Estimates, from a fitted model

For each compound: ML-estimated highest zone-center phonon frequency [cm⁻¹]; ML-estimated melting point [K]
calcium cobalt molybdenum oxide (Ca2CoMoO6): 785, 1782
Mg2NSbZn: 508, 1318
Ba6Ni5S15: 399, 1368
BrC4HgN4 (Pbcm): 2378, 387
hafnium thallium oxide (Hf2Tl2O5) (C2/m): 681, 1558
Er6I11: 165, 1138
BaRu2Si2: 429, 1841
aluminum sulfide (AlS): 478, 1374
K9NO3: 353, 863
PrSn5Rh intermetallic: 198, 1235
Ca3Cr2O12Se2: 854, 1689
calcium oxide (CaO2): 897, 1671
potassium cesium indium fluoride (KCs2InF6): 484, 1304
vanadium molybdenum nitride (V0.2Mo0.8N1.03): 642, 2156
yttrium iron oxide (Y2Fe4O9): 734, 1870
Zr5In3Ge: 263, 1951
nickel gallium telluride (NiGa2Te4): 247, 984
Mg2As1.91P0.09O7: 1057, 1451
ReI4: 225, 686
FeKO8Se2: 946, 917
Co3Ca2S2: 369, 1496
F: 1108, 78.0
OP2Pt2W5: 532, 1925
O7Pr2W2 (Fd-3m): 706, 2041